These calculated values have been blurred a little, so none is exact

Crystal  Case  Functional  +3/+2 ionization level above the VBM [eV]
bixbyite In2O3  F in place of one O atom paired with substitutional N on the O sublattice  approximate HSE06  1.39